{"formula": "Li2Ca6Zn3ZrS12", "sg": "C2", "xc": "ML-r²SCAN+rVV10", "E_form [eV/atom]": -1.87}
{"formula": "Bi4Sb2Se3 (0001)", "sg": "P-3m1", "case": "from the bulk band edges", "xc": "ML-HSE", "ionization energy [eV]": 5.61}